Estimated by a model fitted to DFT

According to ML-predicted r2SCAN+rVV10, TbTe(100) grown on IrO2(101) has a W_sep of 2.59 J m-2. At the ML-predicted r2SCAN+rVV10 level, C2/m Ni3Sn4(001) on P-3m1 HfSe2(0001) (remark: this method failed a lab check: work of separation) shows a W_sep of 0.55 J m-2. At the ML-predicted r2SCAN+rVV10 level, Cr(110) deposited on HfC(001) (remark: this method has passed no lab check, and failed one on pairs that react) shows a W_sep of 3.19 J m-2. According to ML-predicted r2SCAN+rVV10, Pm-3n V3Ge(100) on R-3m NaTmS2(0001) (remark: this method failed a lab check: work of separation) has a W_sep of 1.13 J m-2. At the ML-predicted r2SCAN+rVV10 level, TiN(001) deposited on TaC(001) (remark: this method has passed no lab check, and failed one on pairs that react) shows a W_sep of 1.3 J m-2. At the ML-predicted r2SCAN+rVV10 level, Fm-3m LaMg3(100) on I4/mcm Ta2B(001) shows a W_sep of 2.52 J m-2. At the ML-predicted r2SCAN+rVV10 level, MnIr(112) grown on CuGaSe2(110) (remark: this method failed a lab check: work of separation) shows a W_sep of 2.14 J m-2. At the ML-predicted r2SCAN+rVV10 level, ZrTe(10-11) grown on Cu6Sn5(100) shows a W_sep of 2 J m-2. At the ML-predicted r2SCAN+rVV10 level, TbMg(110) grown on CoAl(110) shows a W_sep of 2.72 J m-2. At the ML-predicted r2SCAN+rVV10 level, FePd(101) grown on V3B2(100) shows a W_sep of 4.37 J m-2. At the ML-predicted r2SCAN+rVV10 level, ZrRu(111) grown on Ni2Ge(100) shows a W_sep of 4.03 J m-2. At the ML-predicted r2SCAN+rVV10 level, Nb(111) grown on FePt(001) shows a W_sep of 5.03 J m-2. According to ML-predicted r2SCAN+rVV10, La(001) on CaWO4(001) (scheelite structure) (remark: this method failed a lab check: a work of adhesion's change between two substrates) has a W_sep of 1.17 J m-2. According to ML-predicted r2SCAN+rVV10, Ni3Sn4(001) grown on Nb2C(100) has a W_sep of 2.82 J m-2. According to ML-predicted r2SCAN+rVV10, Rh(111) deposited on Hf-terminated HfB2(0001) (remark: this method has passed no lab check, and failed one on pairs that react) has a W_sep of 6.13 J m-2. At the ML-predicted r2SCAN+rVV10 level, LaCuOS(001) grown on FeS2(100) shows a W_sep of 1.37 J m-2. At the ML-predicted r2SCAN+rVV10 level, TlAgTe(100) grown on InF3(10-14) shows a W_sep of 0.73 J m-2. At the ML-predicted r2SCAN+rVV10 level, NbRu(111) grown on TiW(100) [bcc (100)] shows a W_sep of 5.45 J m-2. At the ML-predicted r2SCAN+rVV10 level, Cmcm DyCl3(010) on I-42d ZnSnAs2(110) shows a W_sep of 0.3 J m-2. According to ML-predicted r2SCAN+rVV10, BaAgSb(0001) grown on LaSeF(0001) has a W_sep of 0.89 J m-2. At the ML-predicted r2SCAN+rVV10 level, P4/nmm LaSF(101) on C2/c Ba2ZnO3(001) shows a W_sep of 0.98 J m-2. At the ML-predicted r2SCAN+rVV10 level, Pbcn Rh2S3(100) on Pm-3m Mg3NF3(100) shows a W_sep of 1 J m-2. At the ML-predicted r2SCAN+rVV10 level, P21/c Pd7Se2(10-1) on P4/nmm BiOBr(001) (remark: this method failed a lab check: work of separation) shows a W_sep of 0.57 J m-2. According to ML-predicted r2SCAN+rVV10, C2/m CuAl(001) on Fm-3m CsF(100) (remark: this method failed a lab check: work of separation) has a W_sep of 0.57 J m-2. At the ML-predicted r2SCAN+rVV10 level, NdCd(111) grown on PrHg(111) shows a W_sep of 2.53 J m-2. At the ML-predicted r2SCAN+rVV10 level, TaSi2(10-10) grown on CuGaS2(110) (remark: this method failed a lab check: work of separation) shows a W_sep of 1.67 J m-2. At the ML-predicted r2SCAN+rVV10 level, Ir(100) grown on Mo2N(001) shows a W_sep of 4.77 J m-2. At the ML-predicted r2SCAN+rVV10 level, WC(11-20) grown on KPrS2(10-14) (remark: this method failed a lab check: work of separation) shows a W_sep of 1.27 J m-2. According to ML-predicted r2SCAN+rVV10, Pm-3m SmRh(100) on Im-3m Mo(110) has a W_sep of 4.48 J m-2. At the ML-predicted r2SCAN+rVV10 level, PrMg(110) grown on YPd3(100) shows a W_sep of 3.27 J m-2. According to ML-predicted r2SCAN+rVV10, Sr3GeO(100) grown on tetragonal ZrO2(100) has a W_sep of 1.16 J m-2. At the ML-predicted r2SCAN+rVV10 level, Ce(111) deposited on diamond-structured C(110) (remark: this method failed its lab check) shows a W_sep of 4.46 J m-2.